Estimates for ideal, clean interfaces

According to ML-r2SCAN+rVV10, Pm-3m Ni3Si(100) on Fm-3m RbI(100) (remark: this method failed a lab check: work of separation) has a work of separation of 0.78 J m⁻².